Estimated by a model fitted to DFT

At the estimated HSE06 level, B migration by the interstitial mechanism in ZnO in P63mc (wurtzite, charge -1) shows a migration barrier of 1.44 eV. At the surrogate r2SCAN level, Zr interstitial migration in yttrium oxyfluoride in R3̄m (rhombohedral, q=+4) shows a migration barrier of 2.55 eV. At the ML-predicted r2SCAN level, vanadium interstitial migration in yttrium aluminum garnet in Ia3̄d (garnet, q=+3) shows a migration barrier of 1.17 eV. At the ML-estimated r2SCAN level, Mn interstitial migration in silicon carbide in P6₃mc (4H, q=+2) shows a migration barrier of 2.89 eV. At the ML-estimated r2SCAN level, Cl migration by the interstitial mechanism in Ge in Fd-3m (diamond-cubic, charge -1) shows a migration barrier of 1.17 eV. According to surrogate HSE06, Be interstitial migration in zirconium dioxide in P4₂/nmc (tetragonal, q=+2) has a migration barrier of 0.93 eV. At the ML-r2SCAN level, N interstitial migration in aluminum oxide in C2/m (θ-phase, q=+1) shows a migration barrier of 1.37 eV. According to estimated HSE06, Li migration by the vacancy mechanism in Si in Fd-3m (diamond-cubic, on Si's site, paired with a vacancy of Si, charge -1) has a migration barrier of 1.58 eV. According to ML-predicted HSE06, Fe migration by the vacancy mechanism in HfO2 in P21/c (monoclinic, on Hf's site, paired with a vacancy of Hf, charge 0) has a migration barrier of 3.15 eV. According to ML-r2SCAN, C migration by the vacancy mechanism in ZnTe in F-43m (zinc-blende, on Te's site, paired with a vacancy of Te, charge -2) has a migration barrier of 2.19 eV. According to ML-estimated r2SCAN, Al interstitial migration in zinc sulphide in F4̄3m (zinc-blende, q=+1) has a migration barrier of 1.04 eV. At the ML-predicted r2SCAN level, vacancy-assisted diffusion of substitutional Ga on Zr sites in zirconium mononitride in Fm3̄m (rock-salt) shows a migration barrier of 3.23 eV. At the ML-estimated r2SCAN level, Na migration by the interstitial mechanism in MgO in Fm-3m (rock-salt, charge +1) shows a migration barrier of 1.18 eV. According to ML-estimated r2SCAN, P interstitial migration in copper(I) oxide in Pn3̄m (cuprite, q=+1) has a migration barrier of 0.81 eV. At the ML-estimated r2SCAN level, Ta migration by the vacancy mechanism in TiC in Fm-3m (rock-salt, on C's site, paired with a vacancy of C) shows a migration barrier of 5.13 eV. According to estimated r2SCAN, Co migration by the vacancy mechanism in TiN in Fm-3m (rock-salt, on N's site, paired with a vacancy of N) has a migration barrier of 3.62 eV.